Values estimated by a neural network for materials that may not exist.

When the Ta-Sn-Ca compound Ta2Sn4Ca5 [P4mm, tetragonal] is calculated with ML-r2SCAN, the imaginary part of the interband dielectric function at 1.5 eV is 17.7.
We ran ML-r2SCAN on the Zr-Sc-Zn compound Zr2ScZn6 [P-3m1, trigonal] and found that its plasma frequency along the direction where it is lowest is 3.19 eV.
When Zn3ScN3 [R-3m] (at 300 K) is calculated with ML-r2SCAN, the percent 4-phonon contribution to τ⁻¹ of heat-carrying phonons is 14.7.
When Ac11Y5O24 (actinium yttrium oxide) [C2, monoclinic] is calculated with ML-r2SCAN, the electron polaron mass is 0.73 m_0.
When PtSi(100) deposited on Li2O(111) is calculated with ML-r²SCAN+rVV10 with HSE06 band edges (remark: this method failed a lab check), the φBp is 3.27 eV.
When Pb2Sn2K2Br5Cl5 [Imm2, orthorhombic] is calculated with ML-r2SCAN, the r2SCAN gap without SOC is 1.81 eV.
When Ga2Si2O7 [P-1, triclinic] is calculated with ML-r2SCAN, the V/N is 10.5 Å³/atom.
We ran ML-r²SCAN+rVV10 shifted to the HSE06 gap on Sn7AgSr14KSe23 [P63mc, hexagonal] and found that its long-wavelength birefringence is 0.072.
When MgMn3S4 [P-4m2] is calculated with ML-r²SCAN+rVV10 and PBEsol+U, the largest effective transverse piezoelectric coefficient of a clamped film is 0.256 C/m2.
When the Mn-Pt-Au compound MnPt2Au [I4/mmm, tetragonal] is calculated with ML-r2SCAN, the imaginary part of the interband dielectric function at 2 eV is 28.5.
When Ba7Si3N2 [Cmmm, orthorhombic] is calculated with ML-r2SCAN, the imaginary part of the interband dielectric function at 0.5 eV is 7.6.
When C15H15N3OSe [P-1, triclinic] is calculated with ML-r²SCAN with spin–orbit coupling, the conduction-band spin splitting is 0.0 meV.
When the La-Pd-In compound La4Pd3In5 [Pm, monoclinic] is calculated with ML-r2SCAN, the maximum plasma energy ħω_p is 3.34 eV.
We ran ML-r²SCAN with HSE06 band edges on a MgRh/InP(100) stack (remark: this method failed a lab check) and found that its φBp is 1.00 eV.
When Pt8Ga2P [P4/mmm] is calculated with ML-r2SCAN, the energy of formation including the spin-orbit interaction is -0.45 eV atom⁻¹.
We ran ML-r²SCAN+rVV10 on CoSnTe3 (cobalt tin telluride) [R-3, rhombohedral] and found that its average acoustic velocity is 1.83 km/s.